Neural-network predictions (not simulated directly)

ML-r2SCAN meta-GGA run on SrPt4P6 (C2/c) finished: static dielectric constant = 21.5
ML-r2SCAN meta-GGA run on Nb (niobium metal), dilute Ag solute finished: heat of solution from its element = 0.70 eV
ML-r2SCAN+rVV10 with HSE06 band edges run on tetragonal Cu3Zn2Ga3S8 (P-4, #81), phosphorus dopant on a sulfur site, in the growth that favours it most (remark: further charges may be stable) finished: formation energy with Fermi level in mid gap = 0.58 eV
ML-r2SCAN+rVV10 run on rhombohedral RbErO2(0001) grown on cubic SrO(100) (remark: this method failed a lab check) finished: work of separation = 0.19 J/m²